Estimates from a network trained on simulations (not calculations)

When L12 NbIr3(111) on top of cubic ZnS(110) is calculated with ML-r2SCAN+rVV10 with HSE06 band edges (remark: this method failed a lab check), the electron barrier is 1.05 eV.
When orthorhombic HfSi2(021) on top of orthorhombic Ba2ZnSb2(010) is calculated with ML-r2SCAN+rVV10 with HSE06 band edges (remark: this method failed a lab check), the electron barrier is 0.28 eV.
We ran ML-r2SCAN+rVV10 with HSE06 band edges on cubic Ir(111) on top of cubic SrCl2(111) (remark: this method failed a lab check) and found that its electron barrier is 3.30 eV.
We ran ML-r2SCAN+rVV10 with HSE06 band edges on orthorhombic Co2Si(001) on top of antifluorite Li2O(111), fit 2 (remark: this method failed a lab check) and found that its electron barrier is 4.19 eV.